Estimates, from a fitted model

Each compound, then its ML-estimated band gap E_g [eV]
BiCdPbTe4: 0.31
RbScBNb2HO9: 3.76
Al5Ag5Mo6O28: 3.17
Dy4Te3Se4: 0.97
Ca0.9Sr0.1O: 6.54
YZnAsS: 1.58
CuGaO1Se1 (space group No. 122): 1.66
In0.5Al0.5As: 1.56
Ga0.99Sb1.01Se0.3: 0.72
Li1.884Ni0.0115Ge0.0269O: 4.97
Ba2NiRb2(TeO)2: 1.36
ZnBaMgAs2: 1.11
Ce2Se7Br2O17: 3.27
S0.02Te0.98: 0.39
BaTe4Ga2: 1.41
Cs2Cd3S4: 3.18
Sr2CaY2Fe3O10: 2.06
Sn0.78Si0.22Se: 1.11
Pb0.96Ge0.04Se: 0.23
Ba0.95Sr0.05Te: 3.24
Yb0.97Ba0.03Mn2Sb2 (space group P-3m1): 0.37
GaNaSe2: 2.93
Al0.95Ga0.05Sb0.27As0.73: 1.73
Cs2Se (space group No. 225): 3.14
ZrNF: 3.14
BiMnNi0.02V0.98O5: 1.80
Nd3MoO7: 1.77
AgAl3As2S2 (space group P-4m2): 2.20
SbTeF (space group No. 12): 1.36
WTe(OH)6: 3.42
Fe2Os2O7: 0.74
Pr2Er6Co2HgS16: 1.28